These calculated values have been blurred a little, so none is exact

* HfZrO4 (space group Pc), complex of F on the O site and La at a Hf site, an ordered alloy: approximate HSE06 (remark: the host may rearrange around F_O–La_Hf(+2)) position of the +2/+1 level above the VBM 0.59 eV
* wurtzite AlN (space group P63mc), Ge replacing an Al atom next to Ti on the Al site: approximate HSE06 fixed-charge binding energy (q = +2) -0.43 eV
* bixbyite In2O3 (space group Ia-3), germanium replacing an indium atom paired with zirconium in place of one indium atom: approximate HSE06 binding energy (positive if they attract) (Fermi level at mid-gap) 0.07 eV
* monoclinic ZrO2, 1NN complex of Sr occupying one Zr site with the Ga_Zr substitutional defect: approximate HSE06 (remark: the host may rearrange around Ga_Zr–Sr_Zr(0); the host may rearrange around Ga_Zr–Sr_Zr(-1)) 0/-1 level relative to the VBM 0.81 eV
* 4H-SiC (space group P63mc), P on Si's site next to vanadium (V, which isn't a vacancy) on Si's site: approximate HSE06 E_bind (positive = bound) for neutral pair from neutral constituents 1.28 eV
* zincite (ZnO), 1NN complex of an extra Zn atom between lattice sites with substitutional Na on the Zn site: approximate HSE06 (remark: Na_Zn–Zn_i(+1) has rearranged away from the named sites; a level of Na_Zn may be missing) binding energy (positive if they attract) (between neutral defects) 5.18 eV
* monoclinic HfO2, Ti_Hf-V_O pair: approximate HSE06 0/-1 level below the conduction band minimum 1.34 eV
* α-Al2O3, F substituting for O and the Cl_O substitutional defect on neighbouring sites: approximate HSE06 (remark: the host may rearrange around Cl_O(-1)) binding energy (Fermi level at the conduction band's bottom) 1.46 eV
* zinc-blende ZnSe, first-neighbour pair formed by an interstitial H atom and the Cl_Se substitutional defect: approximate HSE06 (remark: Cl_Se–H_i(+2) is lower with its parts further apart) E(+2/0) − E_VBM 0.97 eV
* wurtzite GaN, In on Ga's site next to interstitial F: approximate HSE06 (remark: In_Ga–F_i can rearrange into a lower defect; F_i can rearrange into a lower defect) binding energy when E_F lies at mid-gap 0.21 eV
* sinoite (Si2N2O), Si vacancy: approximate HSE06 (remark: v_Si(-3) may not be converged; v_Si(-4) may not be converged; v_Si can rearrange into a lower defect) thermodynamic charge transition level (-3/-4) from the valence band 4.17 eV
* zinc-blende ZnS, first-neighbour pair formed by one H atom in an interstitial position and H at an interstitial site: approximate HSE06 binding energy (positive if they attract) (H_i(-1) + H_i(+1) → H_i–H_i(0)) 2.24 eV